Within ML-r²SCAN+rVV10, a bilayer of VBiSe4 (remark: this method failed a lab check) is found to have a work of separation of 0.316 J/m².

Within ML-r²SCAN+rVV10, bilayer HfSiTe4 (remark: this method failed a lab check) is found to have a work of separation of 0.336 J/m².

a bilayer of NaPH2O2 was studied in ML-r²SCAN+rVV10 (remark: this method failed a lab check), where its work of separation equals 0.175 J/m².

the SnIn2S4 bilayer (space group No. 186) was studied in ML-r²SCAN+rVV10 (remark: this method failed a lab check), where its work of separation equals 0.382 J/m².

Within ML-r²SCAN+rVV10, bilayer TiOBr2 (remark: this method failed a lab check) is found to have a work of separation of 0.213 J/m².

bilayer Zr5P2Te4 was studied in ML-r²SCAN+rVV10 (remark: this method failed a lab check), where its work of separation equals 0.381 J/m².

Within ML-r²SCAN+rVV10, a bilayer of Pt2BiS2 (remark: this method failed a lab check) is found to have a work of separation of 0.537 J/m².

bilayer CrOI was studied in ML-r²SCAN+rVV10 (remark: this method failed a lab check), where its work of separation equals 0.265 J/m².

a bilayer of CdAsSe3 was studied in ML-r²SCAN+rVV10 (remark: this method failed a lab check), where its work of separation equals 0.266 J/m².

a bilayer of ZrTiTe4 was studied in ML-r²SCAN+rVV10 (remark: this method failed a lab check), where its work of separation equals 0.343 J/m².

bilayer Fe(OCl)2 was studied in ML-r²SCAN+rVV10 (remark: this method failed a lab check), where its work of separation equals 0.209 J/m².

bilayer MnPTe3 was studied in ML-r²SCAN+rVV10 (remark: this method failed a lab check), where its work of separation equals 0.286 J/m².